Estimates, from a fitted model

For each compound: ML-estimated c lattice parameter [Å]; ML-estimated energy of formation [eV/atom]; ML-estimated atomic volume Ω [Å³]; ML-estimated α_L [10⁻⁶ K⁻¹]; ML-estimated thermal conductivity κ [W/(m K)]
tetragonal Rh2Te9Cl6 (space group I4_1/a) = 8.59 -0.49 28.1 22.5 1.2
hexagonal intermetallic Ce3ZnBi5 (space group P6_3/mcm) = 5.84 -0.80 29.3 16.3 2.2
hexagonal cobalt scandium sulfide Co3ScS6 (space group P6_322) = 10.13 -0.90 16.20 11.4 3.7
tetragonal Ba2Sn3Te2Cl2 (space group I4/mmm) = 16.82 -1.40 32.4 20.0 9
YbMnFe11 (space group I4/mmm) = 5.07 -0.01 13.31 11.6 14
Zr4HgH2S2N2 (space group P42/mmc) = 12.31 -1.36 14.59 9.6 14
Rb3CoBr5 (space group I4/mcm) = 11.78 -1.62 34.9 33.2 0.76
hexagonal iron silver sodium oxide FeAg0.85Na0.15O2 (space group P6_3/mmc) = 16.27 -1.25 12.29 9.0 2.9
rhombohedral terbium praseodymium gallium oxide TbPr4Ga3O12 (space group R32) = 11.90 -3.23 13.43 8.9 2.6
tetragonal hafnium copper germanide HfCu2Ge2 (space group I4/mmm) = 10.56 -0.37 15.16 13.0 14
hexagonal Sr6Li2S2Ir2O17 (space group P6_3/mmc) = 14.26 -2.37 12.60 15.2 1.5
tetragonal barium aluminum silicide BaAl4Si2 (space group P4/ncc) = 9.91 -0.28 21.9 13.6 10
MgCdPF (space group P4/nmm) = 11.25 -1.54 17.24 15.0 2.9
hexagonal lanthanum gallium tungsten oxide La3GaWO9 (space group P6_3) = 8.45 -3.16 13.19 9.1 1.7
rhombohedral intermetallic Ce0.21Y0.79 (space group R-3m) = 14.66 -0.06 33.3 9.3 7.5
tetragonal lanthanum silver fluoride LaAgF (space group P4/nmm) = 9.32 -2.02 21.1 17.7 18